Machine-learning estimates, not calculations

ML-estimated r²SCAN+rVV10 run on P21/c Pd7Se2(001) on Fm-3m SrO(100) (remark: this method failed a lab check: work of separation) finished: work of separation = 0.94 J/m²
ML-estimated r²SCAN+rVV10 run on film of cubic ScRh₃(110) on cubic AuZn(110) finished: work of separation = 3.7 J/m²